Estimated by a model fitted to DFT

Formula & Space group & System & Method & Remark & Result \\
\hline
wurtzite aluminum nitride & P63mc, no. 186 & vanadium interstitial adjacent to a vacant nitrogen site & estimated HSE06 & shallow levels aren't counted & double donor level (2+/1+) above Ev 2.77 eV \\
Ge & Fd-3m & I migration by the interstitial mechanism, diamond-cubic, charge -1 & estimated r²SCAN & - & migration barrier 1.31 eV \\
low quartz (silica) & - & carbon–zirconium defect pair (C_i–Zr_Si) & estimated HSE06 & shallow levels aren't counted & acceptor level (0/1-) above Ev 5.23 eV \\
monoclinic hafnium oxide & - & copper–aluminum defect pair (CuHf–AlHf) & ML-estimated HSE06 & - & binding energy Eb (isolated defects minus complex) for neutral pair from neutral constituents 1.29 eV \\
diamond cubic Si & Fd-3m & As on Si's site next to interstitial K & surrogate HSE06 & - & binding energy Eb (isolated defects minus complex) for neutral pair from neutral constituents 0.07 eV \\
sapphire (alumina) & - & hafnium–beryllium defect pair (HfAl–BeAl) & ML-HSE06 & - & binding energy Eb (isolated defects minus complex) for Be_Al′ + Hf_Al^× ⇌ (Be_Al-Hf_Al)′ 0.4 eV \\
LaAlO3 & R-3c & W migration by the interstitial mechanism, rhombohedral, charge +3 & estimated r²SCAN & - & migration barrier 2.13 eV \\
cubic zinc sulfide & - & carbon–aluminum defect pair (CS–AlZn) & ML-estimated HSE06 & shallow levels aren't counted & donor level (1+/0) above Ev 0.44 eV \\